Within ML-r2SCAN+rVV10, the TaIrTe4 bilayer (remark: this method failed a lab check) is found to have a work of separation of 0.35 J/m². bilayer Cd2In2S5 was studied in ML-r2SCAN+rVV10 (remark: this method failed a lab check), where its work of separation equals 0.46 J/m². the LaISe3 bilayer was studied in ML-r2SCAN+rVV10 (remark: this method failed a lab check), where its work of separation equals 0.29 J/m². Within ML-r2SCAN+rVV10, the InSiS3 bilayer (remark: this method failed a lab check) is found to have a work of separation of 0.24 J/m². bilayer CuC2S2O6F6 was studied in ML-r2SCAN+rVV10 (remark: this method failed a lab check), where its work of separation equals 0.16 J/m². Within ML-r2SCAN+rVV10, the InTeBr bilayer (remark: this method failed a lab check) is found to have a work of separation of 0.20 J/m². bilayer LiAlAs2S6 was studied in ML-r2SCAN+rVV10 (remark: this method failed a lab check), where its work of separation equals 0.24 J/m². the ZnSb2O4 bilayer was studied in ML-r2SCAN+rVV10 (remark: this method failed a lab check), where its work of separation equals 0.39 J/m². the WO2 bilayer was studied in ML-r2SCAN+rVV10 (remark: this method failed a lab check), where its work of separation equals 0.43 J/m². Within ML-r2SCAN+rVV10, the MnTe2S bilayer (remark: this method failed a lab check) is found to have a work of separation of 0.41 J/m². the NbS2I bilayer was studied in ML-r2SCAN+rVV10 (remark: this method failed a lab check), where its work of separation equals 0.25 J/m². Within ML-r2SCAN+rVV10, the CrO3 bilayer (remark: this method failed a lab check) is found to have a work of separation of 0.28 J/m². the LiI(H2O)2 bilayer was studied in ML-r2SCAN+rVV10 (remark: this method failed a lab check), where its work of separation equals 0.35 J/m². the TaOsS4 bilayer was studied in ML-r2SCAN+rVV10 (remark: this method failed a lab check), where its work of separation equals 0.36 J/m². the BiSe2 bilayer was studied in ML-r2SCAN+rVV10 (remark: this method failed a lab check), where its work of separation equals 0.34 J/m². Within ML-r2SCAN+rVV10, the MoAs2O6 bilayer (remark: this method failed a lab check) is found to have a work of separation of 0.37 J/m². Within ML-r2SCAN+rVV10, the CrPS3 bilayer (remark: this method failed a lab check) is found to have a work of separation of 0.27 J/m². Within ML-r2SCAN+rVV10, the MnSbSe3 bilayer (remark: this method failed a lab check) is found to have a work of separation of 0.36 J/m². bilayer PdAsS was studied in ML-r2SCAN+rVV10 (remark: this method failed a lab check), where its work of separation equals 0.46 J/m². the NbOBr2 bilayer was studied in ML-r2SCAN+rVV10 (remark: this method failed a lab check), where its work of separation equals 0.23 J/m². Within ML-r2SCAN+rVV10, the Pb5Se2I6 bilayer (remark: this method failed a lab check) is found to have a work of separation of 0.22 J/m². Within ML-r2SCAN+rVV10, the Sb2Se2S bilayer (remark: this method failed a lab check) is found to have a work of separation of 0.30 J/m². Within ML-r2SCAN+rVV10, the Ni3Si4O10(OH)2 bilayer (remark: this method failed a lab check) is found to have a work of separation of 0.29 J/m². Within ML-r2SCAN+rVV10, bilayer Ta2Te3 (remark: this method failed a lab check) is found to have a work of separation of 0.35 J/m². Within ML-r2SCAN+rVV10, the Cu2MnSe4 bilayer (remark: this method failed a lab check) is found to have a work of separation of 0.42 J/m². Within ML-r2SCAN+rVV10, bilayer V3OI7 (remark: this method failed a lab check) is found to have a work of separation of 0.23 J/m². bilayer FeGa2S4 was studied in ML-r2SCAN+rVV10 (remark: this method failed a lab check), where its work of separation equals 0.26 J/m². bilayer NiSO3 was studied in ML-r2SCAN+rVV10 (remark: this method failed a lab check), where its work of separation equals 0.33 J/m². Within ML-r2SCAN+rVV10, bilayer TaTe4I (remark: this method failed a lab check) is found to have a work of separation of 0.29 J/m². bilayer NaInI4O12 was studied in ML-r2SCAN+rVV10 (remark: this method failed a lab check), where its work of separation equals 0.76 J/m². the CuC6N6H4O2 bilayer was studied in ML-r2SCAN+rVV10 (remark: this method failed a lab check), where its work of separation equals 0.26 J/m². Within ML-r2SCAN+rVV10, bilayer TeS3 (remark: this method failed a lab check) is found to have a work of separation of 0.27 J/m².